Estimates, from a fitted model

For each compound: ML-estimated band gap [electron-volts]; ML-estimated Debye temperature Θ_D [kelvin]; ML-estimated volume per atom [Å³/atom]; ML-estimated optical dielectric constant
BaHfTl2SnSe6, 1.41 162 29.3 8.0
SrB66, 1.32 1287 7.81 8.5
BaTeCuO5, 2.34 330 14.47 3.72
Zn0.99Al0.01O [P63mc], 3.31 428 12.00 3.68
LuAgS2, 2.56 213 21.7 6.3
CuGa0.7In0.3Te2, 1.19 216 27.7 9.7
Hg3S1.9Se0.1I2, 2.18 107 30.7 5.9
Sr2CdCu2(SeO)2 [I4/mmm], 1.94 246 17.78 6.3
RbBaYTe3, 2.29 164 38.5 5.6
Sr0.6Ba0.4CdGeS4, 3.05 240 24.8 5.1
Cs3.8K0.2HgSe4HO0.5, 1.75 117 34.7 4.15
Cs2BeS2, 4.10 170 30.3 3.56
Mg0.9Fe0.1CrO4, 2.03 505 12.67 3.90
Sr2SiO3F2, 6.96 425 14.27 2.55
LiMg7Br3N4, 3.44 445 15.66 4.07
Li3B6BrO10, 7.02 595 10.43 2.51
Ni2IrO4, 0.89 385 10.24 6.8
GeBi2O4 [R-3m], 2.58 258 15.47 6.0
BaCdGeSe4, 2.55 186 29.5 5.8
Mn(SO3)2 [P42/mnm], 5.23 332 13.79 2.67
SrY2Ge3O10, 5.11 426 13.66 3.23
Ca0.7Ba0.3SeO3, 4.78 314 15.68 3.22
GdScNb2Co2O10, 2.36 479 11.80 4.82
Fe0.99Al0.01Si2, 0.76 732 12.53 22.4
Ga4Ge3 [Fd-3m], 0.64 298 20.5 24.6
Cs4HgCl6, 4.35 108 36.1 2.65
Sr0.85Ba0.15Ag2GeSe4, 1.41 175 25.6 7.2
EuMg1.92Ca0.08Bi2, 0.26 198 31.0 12.0
Cd3Sb1.79P0.21, 0.23 152 28.0 18.1
Cs2Ir2Sb2S9, 1.54 185 25.9 6.8
Sr7Gd2HfTi4O20, 3.76 480 13.28 4.62
Ni0.5Fe0.5Br2, 3.20 158 25.3 4.23